Source of all values: a machine-learned model estimating the named method's output, not calculations or measurements. Some random noise has been added.

In ML-predicted HSE06, the binding energy (positive = bound) for neutral pair from neutral constituents associated with a nearest-neighbor Ba_Si–Na_Si pair in zinc blende Si₀.₅Ge₀.₅ (alloy in an ordered configuration) is 1.9 eV.
For the complex formed when the S_i defect joins a dopant-vacancy complex of composition N4V in Ge, the capture energy (drop in energy on adding one neutral interstitial to the neutral cluster) at the ML-predicted HSE06 level of theory is 1.89 eV.
For reference, the ML-predicted HSE06 incremental interstitial binding energy for the Pt interstitial added to a vacant site bordered by one Se in substitutional positions in diamond-cubic Ge (Fd-3m) (remark: all defects neutral) is 3.4 eV.
Modelling vanadium in an interstitial position paired with Mo in an interstitial position in diamond-cubic germanium with ML-predicted HSE06, one finds that the binding energy of the complex (neutral defects, energy cost of separating the pair) is 1.58 eV.
When a cluster of three As and one Ge substituted next to a vacancy in diamond cubic Si (Fd-3m) (remark: all defects neutral) is treated with ML-predicted HSE06, the cumulative binding energy is 5.7 eV.
What does ML-predicted HSE06 give for the cumulative binding energy of a complex of one vacancy and three B and one Se on adjoining lattice sites in diamond cubic Si (remark: all defects neutral)? 4.6 eV.
Checked the ML-predicted HSE06 binding energy (positive if they attract) (between neutral defects) for a S–O defect pair (S(i)–O(Si)) in Si and got 2.8 eV.
The ML-predicted HSE06 number for the pair binding energy (positive means attraction) for neutral pair from neutral constituents of the complex formed by Nb replacing Si and P replacing Si (NbSi–PSi) in zinc-blende Si0.5Ge0.5 (#216, chemically ordered alloy) is 0.85 eV.
[ML-predicted HSE06] The incremental binding energy (separate cluster and interstitial minus the combined complex, all neutral) for Ru at an interstitial site held at a vacancy decorated with one Ge on adjacent substitutional sites in Si is 4.2 eV.
With ML-predicted HSE06, the association energy (neutral pair from neutral constituents, positive = bound) for a defect pair of vanadium on the silicon site and the gold interstitial in zinc-blende SiGe (chemically ordered alloy) is 1.9 eV.
Q: What is the ML-predicted HSE06 complex binding energy for neutral defects (energy released on pairing) for an aluminum–chlorine defect pair (Al_Si–Cl_i) in silicon (Si)? A: about 1.3 eV.
The table lists the ML-predicted HSE06 binding energy (positive if they attract) (between neutral defects) for La on a lattice site paired with interstitial Ta in diamond cubic Si as 2.5 eV.
